These calculated values have been blurred a little, so none is exact.

In the approximate HSE06 hybrid DFT description of the In-Au pair (In_Si–Au_Si) in Si-I, the binding energy (positive if they attract) (Fermi level at the conduction band's bottom) is 1.0 eV.
The approximate HSE06 hybrid DFT data give the binding energy (positive if they attract) (Fermi level at the host's own trapped hole's level) for the Sn-F pair (Sn_Ga–F_O) in β-Ga2O3 (C2/m, no. 12) as about -0.91 eV.
For Al on Ga's site next to C on N's site in wurtzite GaN (P63mc), the approximate r2SCAN meta-GGA binding energy (positive if they attract) (Al_Ga(0) + C_N(0) → Al_Ga–C_N(0)) is -0.46 eV.
As for Nb on Zr's site next to interstitial F in monoclinic ZrO2 (P21/c) (remark: Nb_Zr–F_i(+2) can rearrange into a lower defect; Nb_Zr–F_i(+2) is lower with its parts further apart; Nb_Zr–F_i can rearrange into a lower defect; the host may rearrange around Nb_Zr–F_i(+2); F_i(+1) can rearrange into a lower defect; F_i can rearrange into a lower defect), the binding energy (positive if they attract) (Nb_Zr(+1) + F_i(+1) → Nb_Zr–F_i(+2)) with approximate PBE0 comes out at about -0.62 eV.
In approximate r2SCAN meta-GGA, the binding energy (positive if they attract) (F_O(+1) + Ti_Hf(0) → F_O–Ti_Hf(+1)) associated with the Ti-F pair (Ti_Hf–F_O) in ordered Hf0.5Zr0.5O2 (Pc, no. 7, atomically ordered alloy) is 0.10 eV.
The binding energy (positive if they attract) (O_S(0) + H_i(+1) → O_S–H_i(+1)) that approximate r2SCAN meta-GGA assigns to the H-O pair (H_i–O_S) in 2H-MoS2 is 1.07 eV.
Evaluating the binding energy (positive if they attract) (O_N(+1) + H_i(-1) → O_N–H_i(0)) for O on N's site next to interstitial H in Si2N2O (Cmc21) with approximate HSE06 hybrid DFT gives about 2.8 eV.
At the approximate PBE0 level, the binding energy (positive if they attract) (La_Zr(-1) + La_Zr(-1) → La_Zr–La_Zr(-2)) for La on Zr's site next to La on Zr's site in monoclinic ZrO2 (P21/c) is about 0.02 eV.
Method: approximate HSE06 hybrid DFT; property: binding energy (positive if they attract) (C_O(+4) + F_i(-1) → C_O–F_i(+3)); structure: the F-C pair (F_i–C_O) in bixbyite In2O3 (remark: C_O–F_i(+3) can rearrange into a lower defect; C_O–F_i(+3) may not be converged; the host may rearrange around C_O(+4); F_i can rearrange into a lower defect); value: 1.35 eV.
For the binding energy (positive if they attract) (Fermi level at the conduction band's bottom) for the Ge-C pair (Ge_Si–C_Si) in c-Si, the approximate HSE06 hybrid DFT value is 0.08 eV.
As for the vacancy-Al pair (V_C–Al_Si) in 4H-SiC, the binding energy (positive if they attract) (Al_Si(-1) + v_C(-1) → Al_Si–v_C(-2)) with approximate HSE06 hybrid DFT comes out at about 0.49 eV.
Approximate HSE06 hybrid DFT binding energy (positive if they attract) (F_O(+1) + Y_Zr(-1) → F_O–Y_Zr(0)) for F on O's site next to Y on Zr's site in ZrSiO4 (I41/amd): 0.74 eV.
Question: For La on Al's site next to Ti on Al's site in α-Al2O3 (R-3c), what is the binding energy (positive if they attract) (La_Al(0) + Ti_Al(0) → La_Al–Ti_Al(0)) in approximate PBE0? Answer: about 0.02 eV.
Going by approximate HSE06 hybrid DFT, the binding energy (positive if they attract) (La_Zr(-1) + N_O(+1) → La_Zr–N_O(0)) for La on Zr's site next to N on O's site in ZrSiO4 (I41/amd) should be 0.4 eV.
